Machine-learning estimates, not calculations

- tetragonal CdZnTe$_2$(112) [zincblende (110)]/orthorhombic GeS(001) stack: ML-r2SCAN+rVV10 work of separation 0.24 J/m²
- tetragonal Tb$_2$O$_2$Te(103)/tetragonal Bi$_2$O$_2$Se(103) stack: ML-r2SCAN+rVV10 work of separation 1.37 J/m²
- P6/mmm NbAu2(11-20) on P-6m2 TaN(10-11): ML-r2SCAN+rVV10 work of separation 4.31 J/m²
- Cu3Au(111) on CeO2(111) (fluorite structure): ML-r2SCAN+rVV10 (remark: this method failed a lab check: a work of adhesion's change between two substrates) work of separation 1.05 J/m²
- Pm-3m HfIr3(100) on P63/mmc MnTe(10-12): ML-r2SCAN+rVV10 (remark: this method failed a lab check: work of separation) work of separation 2.84 J/m²
- P63/mmc AlTi4N3(0001) on P-3m1 Mg3Nb6O11(0001): ML-r2SCAN+rVV10 (remark: this method failed a lab check: work of separation) work of separation 1.47 J/m²
- orthorhombic MoO$_3$(100)/rhombohedral LaAlO$_3$(01$\bar{1}$2) stack: ML-r2SCAN+rVV10 work of separation 0.64 J/m²
- rhombohedral SrSn$_2$As$_2$(0001)/cubic FeNi$_3$(100) stack: ML-r2SCAN+rVV10 work of separation 1.83 J/m²
- tetragonal WSi$_2$(001)/hexagonal MoS$_2$(0001) stack: ML-r2SCAN+rVV10 (remark: this method failed a lab check: work of separation) work of separation 0.55 J/m²
- B2 NdZn(100)/zinc-blende BN(110) stack: ML-r2SCAN+rVV10 (remark: this method failed a lab check: work of separation) work of separation 1.66 J/m²
- tetragonal NbP(001)/orthorhombic Sc$_2$Te$_3$(001) stack: ML-r2SCAN+rVV10 (remark: this method failed a lab check: work of separation) work of separation 1.86 J/m²
- hexagonal Sc$_5$Si$_3$(10$\bar{1}$0)/3C-Ag(110) stack: ML-r2SCAN+rVV10 work of separation 2.51 J/m²